Crystal & Space group & Case & Theory & Remark & Result \\
\hline
BaZnO₂(011̄2) on a TiO₂(112) [I4₁/amd] substrate & - & - & ML-r²SCAN+rVV10 with HSE06 band edges & - & valence band offset E_v(BaZnO₂) − E_v(TiO₂) 0.66 eV \\
In₉Sb₈N & P1 & - & ML-r²SCAN, quasi-harmonic to first order & - & direction-averaged linear expansion coefficient α_L(300 K) computed with the r2SCAN functional 6.1 ppm/K \\
Si/amorphous Ba₀.₇Si₀.₃O₁.₃ interface & - & - & ML-r²SCAN with hybrid band edges & a learned potential made the glass; this method failed a lab check & CBO (barrier for electrons) 1.65 eV \\
orthorhombic As & - & dilute solid solution of silicon & ML-r²SCAN+rVV10 & - & heat of solution ΔH_sol from the pure element 0.37 eV \\
largely disordered CaMo on amorphous HfO₂ & - & - & ML-r²SCAN & a learned potential made the glass; this method failed a lab check & EWF 3.33 eV \\
Nb₂VIn₄Te₂S & Cmme & - & ML-r²SCAN & - & B_0 65 GPa \\
GaAs0.3125Sb0.6875/Zn0.625Cd0.375S0.375Se0.625 on GaAs0.8125Sb0.1875(110) & - & - & ML-HSE06 + SOC & this method failed a lab check & valence band offset E_v(GaAs₀.₃₁₂₅Sb₀.₆₈₇₅) − E_v(Zn₀.₆₂₅Cd₀.₃₇₅S₀.₃₇₅Se₀.₆₂₅) 1.84 eV \\
monolayer ZrNCl on Ag(111) & - & - & ML-r²SCAN+rVV10 & - & unrelaxed W_sep 0.42 J/m² \\
Ge₀.₃₉Zn₀.₃₆Ga₀.₂₅Ox glass & - & - & ML-r²SCAN & a learned potential made the glass & total dielectric constant (electronic + ionic) 10.4 \\
HfZrAlOx glass (Hf:Zr:Al = 79:14:7) & - & - & ML-r²SCAN+rVV10 & a learned potential made the glass & density 8.62 g cm⁻³ \\
Sn(100)/InGaSb₂(100) [zincblende (110)] & - & - & ML-r²SCAN+rVV10 & this method failed a lab check & work of interfacial separation 0.69 J/m² \\
SrCaAlFe & C2/m & - & ML-r²SCAN & - & B_0 24.6 GPa \\
ZnIn2F4 & I4/mmm & - & ML-HSE06 & - & optical permittivity ε_opt 3.95 \\
TaB₂/H-terminated diamond(111) Schottky junction & - & - & ML-r²SCAN with HSE06 band edges & this method failed a lab check & n-type barrier height 4.87 eV \\
crystalline NbMoN₂ on amorphous ZrO₂, with 4.5 O/nm² at the interface & - & - & ML-r²SCAN & a learned potential made the glass & rigid work of separation 4.27 J/m² \\
Al–Ga–Ag–Te glass (35 at.% Al, 23 at.% Ga, 8 at.% Ag and 34 at.% Te) & - & - & ML-r²SCAN+rVV10 & a learned potential made the glass & elastic modulus (E) 51.8 GPa \\
NaInO₂ & P6₃/mmc & - & ML-HSE06 & - & optical permittivity ε_opt 3.42 \\
Ag₂CdSiS₄ & Pmn2₁ & temperature: 300 & ML-r²SCAN & - & Tr(κ_L)/3 of the isotopically pure material at room temperature (BTE, r2SCAN functional) 0.74 W m-1 K-1 \\
(Al,Yb)O_x-inserted amorphous SiO₂/HfO₂ (inserted cations: 50% Al, 50% Yb) & - & - & ML-r²SCAN & a learned potential made the glass; this method failed a lab check; the HfO2 is largely crystalline & shift in threshold voltage -0.084 V \\
MgSF & Cmce & at T = 300 K & ML-r²SCAN & - & lattice thermal conductivity without isotope scattering 5.9 W m-1 K-1 \\
ordered CdTe₀.₇₅Se₀.₂₅ & Pmm2 & v_Cd⁰, Cd-rich conditions & ML-r²SCAN+rVV10 & - & energy of formation 2.70 eV \\
glassy Ni–Al–C (67 at.% Ni, 3 at.% Al and 30 at.% C) & - & - & ML-r²SCAN & a learned potential made the glass & density 7.68 g cm⁻³ \\
Si-Y-Ti-O-N glass (cation ratio Si:Y:Ti = 60:35:5, N/(N+O) = 0.33) & - & - & ML-r²SCAN & a learned potential made the glass & formation energy E_f -2.58 eV atom⁻¹ \\
amorphous Si36Sb8Se30Te26 & - & - & ML-r²SCAN with HSE06's shift & a learned potential made the glass; this method failed a lab check & estimated Tauc optical gap 1.49 eV \\